Crystal  Symmetry  Functional  m_h* [m_0]
Hg3In2Se3S3  R3, #146  ML-r2SCAN+rVV10  0.8
HfTi2CoBO9  P2_1, #4  ML-r²SCAN  7
Cs2K4Zr6O15  Pnna  ML-r²SCAN  10
K3GdNb2S8  C2/c, #15  ML-r2SCAN+rVV10  1.8
Li3TcO4(OH)2  P2_1/m, #11  ML-r²SCAN  9
Lu4Al2Sn3S12  Imm2, #44  ML-r2SCAN+rVV10  1.1
LiAg2Cl3  Cc, #9  ML-r2SCAN+rVV10  3.0
KCuBr2F  P2_1/m, #11  ML-r2SCAN+rVV10  2.3